The Sc_Au + Au_Sc antisite pair in AuRhMgSc (C2, no. 5) (charge: 0) was studied in ML-DFT (r2SCAN), where its energy to exchange two nearby atoms equals 1.66 eV.

monolayer phosphorene on a RuO2(110) electrode was studied in ML-r2SCAN+rVV10, where its unrelaxed work of separation equals 2.14 J/m².

V5NiCo2 (P-4m2) was studied in ML-DFT (r2SCAN), where its predicted band gap equals 0.00 eV.

amorphous Zn29.1Al17.8O47.8N5.3 was studied in ML-DFT (r2SCAN) (remark: a learned potential made the glass), where its static dielectric constant equals 10.7.

Within ML-r2SCAN+rVV10 with HSE06 band edges, P2/c InTaO4(110) on P-4m2 AlGaAs2(001) [zincblende (100)] is found to have a valence offset (film less substrate) of -3.39 eV.

Within ML-DFT (r2SCAN), the (101) surface of SrSi2Lu2O8 (Pnma) is found to have an ionization potential of 5.26 eV.

Ti13Si4B7C3 (I4/m) was studied in ML-DFT (r2SCAN), where its bulk modulus equals 195 GPa.

Within ML-r2SCAN+rVV10, the (11-1) surface plane of indium orthotantalate (P2/c, no. 13) is found to have a surface energy of 1.34 J/m².

Within ML-r2SCAN+rVV10, monolayer SnSe2 on HfSiS is found to have a unrelaxed work of separation of 0.26 J/m².

amorphous Mo82Si18 oxide was studied in ML-r2SCAN+rVV10 (remark: a learned potential made the glass), where its density equals 4.20 g/cm³.

Within ML-DFT (r2SCAN), Rh6PtSc (P4/mmm, no. 123) is found to have a predicted band gap of 0.00 eV.

Within ML-DFT (r2SCAN), the (001) surface plane of zirconium monosilicide (Cmcm, no. 63) is found to have a work function of 3.52 eV.

CaPb4P6O24 (R-3, no. 148) was studied in ML-hybrid DFT (HSE06), where its electronic permittivity equals 3.14.

Within ML-r2SCAN+U, Ti2Ni2LiNa2KSi8O24 (Cc, no. 9) is found to have an energy of formation of -2.85 eV per atom.

a Pnma NiGe(001)/P21 HfZrO4(10-2) [ferroelectric hafnia (210)] stack was studied in ML-r2SCAN+rVV10 with HSE06 band edges (remark: this method failed a lab check), where its electron barrier equals 1.83 eV.

amorphous Al0.8Er0.2O1.5 on InSb was studied in ML-r2SCAN with hybrid band edges (remark: a learned potential made the glass; this method failed a lab check; 4f levels left out), where its electron barrier equals 3.37 eV.